# Estimates from a network trained on simulations for known or invented materials (not calculations)

At the ML-r2SCAN+rVV10 level, Ag(001) in contact with LaPO$_4$(001) shows an interlayer distance at the interface of 2.03 angstrom.
At the ML-r2SCAN+rVV10 level, Au(111) in contact with CaF$_2$(111) shows an interlayer distance at the interface of 2.77 angstrom.
According to ML-r2SCAN+rVV10, Sc(0001) in contact with ZrC(110) has an interlayer distance at the interface of 1.76 angstrom.
According to ML-r2SCAN+rVV10, Cd(0001) in contact with LiF(110) has an interlayer distance at the interface of 2.88 angstrom.
At the ML-r2SCAN+rVV10 level, Cu(001) in contact with NbC(001) shows an interlayer distance at the interface of 2.12 angstrom.
According to ML-r2SCAN+rVV10, Pb(111) in contact with PtCoO$_2$(01$\bar{1}$2) has an interlayer distance at the interface of 1.98 angstrom.
At the ML-r2SCAN+rVV10 level, Zn(0001) on LiTaO3(10−10) (lithium niobate structure) shows an interlayer distance at the interface of 2.29 angstrom.
According to ML-r2SCAN+rVV10, TiN(001) in contact with Y$_2$SiO$_5$($\bar{1}$11) has an interlayer distance at the interface of 2.02 angstrom.
According to ML-r2SCAN+rVV10, Na(110) in contact with Al$_2$SiO$_5$(101) has an interlayer distance at the interface of 1.38 angstrom.
At the ML-r2SCAN+rVV10 level, Zr(0001) on WC-ended W2C(110) (ζ-Fe2N structure) shows an interlayer distance at the interface of 1.45 angstrom.
At the ML-r2SCAN+rVV10 level, Rh(001) on ZrSi2(001) (C49 structure) shows an interlayer distance at the interface of 1.47 angstrom.
At the ML-r2SCAN+rVV10 level, Sb(0001) in contact with Zr-ended ZrB$_2$(0001) shows an interlayer distance at the interface of 2.44 angstrom.
According to ML-r2SCAN+rVV10, AgMg(110) on Ga2O3(010) (β-gallia structure) has an interlayer distance at the interface of 1.65 angstrom.
At the ML-r2SCAN+rVV10 level, In(101) in contact with HfN(110) shows an interlayer distance at the interface of 2.41 angstrom.
According to ML-r2SCAN+rVV10, Sb(0001) in contact with polar orthorhombic hafnia-structured ZrO$_2$(210) has an interlayer distance at the interface of 2.27 angstrom.
According to ML-r2SCAN+rVV10, CuAu(101) in contact with Ti-ended CaTiO$_3$(010) has an interlayer distance at the interface of 2.13 angstrom.
According to ML-r2SCAN+rVV10, V(110) in contact with BeAl$_2$O$_4$(100) has an interlayer distance at the interface of 1.84 angstrom.
According to ML-r2SCAN+rVV10, CuPd(110) in contact with YAlO$_3$(010) has an interlayer distance at the interface of 1.71 angstrom.
According to ML-r2SCAN+rVV10, Au(111) on LaScO3(100) (orthorhombic perovskite structure) has an interlayer distance at the interface of 2.25 angstrom.
According to ML-r2SCAN+rVV10, Na(110) in contact with ZnO(10$\bar{1}$0) has an interlayer distance at the interface of 1.83 angstrom.
At the ML-r2SCAN+rVV10 level, CuZn(110) in contact with V$_2$C(110) shows an interlayer distance at the interface of 1.64 angstrom.
According to ML-r2SCAN+rVV10, Ta(110) on O-ended PdCoO2(0001) (delafossite structure) has an interlayer distance at the interface of 1.58 angstrom.
According to ML-r2SCAN+rVV10, In(101) on Ti2N(110) (anti-rutile structure) has an interlayer distance at the interface of 1.68 angstrom.
According to ML-r2SCAN+rVV10, Hf(0001) in contact with CaF$_2$(111) has an interlayer distance at the interface of 2.13 angstrom.